Estimates for ideal, clean interfaces

Ir2P (110)/CoGe2 (110) by ML-estimated r²SCAN+rVV10 → W_sep 3.42 J m-2
YZn (100)/CaTiO3 (010) by ML-estimated r²SCAN+rVV10 (remark: this method failed a lab check: work of separation) → W_sep 2.56 J m-2
Li(110) on Mo-ended SrMoO3(001) (cubic perovskite structure) by ML-estimated r²SCAN+rVV10 (remark: this method has passed no lab check, and failed one on pairs that react) → W_sep 1.7 J m-2
Cu3Au (100)/ScSe (100) by ML-estimated r²SCAN+rVV10 → W_sep 1.64 J m-2
Pm-3n Mo3Si(110) on Pm-3m ScAl3(110) by ML-estimated r²SCAN+rVV10 → W_sep 4.53 J m-2
WN (10-12)/Zr3Te (100) by ML-estimated r²SCAN+rVV10 → W_sep 3.82 J m-2
CsO (011)/CaF2 (110) by ML-estimated r²SCAN+rVV10 → W_sep 0.29 J m-2
TiO2 (110) [P42/mnm]/RuTe2 (110) by ML-estimated r²SCAN+rVV10 → W_sep 0.69 J m-2
Sn (100)/MgSiAs2 (101) by ML-estimated r²SCAN+rVV10 (remark: this method failed a lab check: work of separation) → W_sep 0.88 J m-2
Li2AgSb (110)/ZnAl2O4 (110) by ML-estimated r²SCAN+rVV10 → W_sep 1.3 J m-2
YRh2 (100)/V2AlC (0001) by ML-estimated r²SCAN+rVV10 → W_sep 4.13 J m-2
VIr3 (110)/ZrC (100) by ML-estimated r²SCAN+rVV10 → W_sep 3.39 J m-2